Neither calculated nor measured, every value below is a machine-learned model's estimate of what the named method would find. Some random noise has been added.

At the surrogate r2SCAN+rVV10 level, the relaxed work of separation (impurity left on the energetically preferred surface) for an overlayer of Rh(111) on IrO₂(101) (rutile structure) with Mn at 0.53 monolayer coverage at the buried interface (remark: this method has passed no lab check, and failed one on pairs that react) is 3.7 J/m2.
With the surrogate r2SCAN meta-GGA functional, the segregation energy (minimum dopant energy over interface sites minus its energy within the semiconductor) for the Hf interstitial placed at the ErBi (relaxed from COD 1539423)-on-Si(111) interface (remark: an idealized interface) works out to -2.5 eV.
The surrogate r2SCAN meta-GGA functional places the relaxed separation work for the Pt(111)/La₂O₃(0001) (A-type sesquioxide structure) boundary decorated with O at a dose of 6.4e14 cm^-2 (remark: not checked against measurements) at 1.09 J/m2.
For Bi at a site normally held by Mo next to one vanadium atom adsorbed on the sheet in 1L MoTe₂ (remark: all defects neutral), the surrogate HSE06 hybrid DFT pairwise binding energy is about 1.9 eV.
In the surrogate HSE06 hybrid DFT description of the Ag-Cr pair (Agᵢ–Crᵢ) in m-HfO₂, the binding energy of the complex (positive if bound) for neutral defects is 0.57 eV.
With surrogate r2SCAN meta-GGA, the segregation energy (negative when the best interface site is more stable than a site inside the semiconductor) for the As-on-Si substitution at the junction of TiAl₃ and Si(001) (remark: an idealized interface) is about -0.9 eV.
As for the Ag(111)/Si-terminated V₃Si(111) (A15 structure) junction incorporating 6.2 atoms/nm² of N (remark: this method has passed no lab check, and failed one on pairs that react), the relaxed separation work (lower of the values for leaving the impurity on the film or on the substrate) with surrogate r2SCAN+rVV10 comes out at 1.4 J/m2.
Estimated binding energy E_b (neutral pair from neutral constituents, isolated defects minus complex) for Bi on Si's site next to Ca on Si's site in zinc-blende SiGe (F-43m, an ordered alloy) (surrogate HSE06 hybrid DFT): 0.7 eV.
For reference, the surrogate HSE06 hybrid DFT pair binding energy (neutral pair from neutral constituents, > 0 is attractive) for Co on La's site next to interstitial Nb in rhombohedral LaAlO3 (R-3c) is 7.0 eV.
The interfacial segregation energy (energy at the preferred interface site, taking the semiconductor interior as zero) obtained with surrogate r2SCAN meta-GGA for the Pt interstitial at an interface site in the Rh (fcc)/Si(001) stack (remark: an idealized interface) is about -2.24 eV.
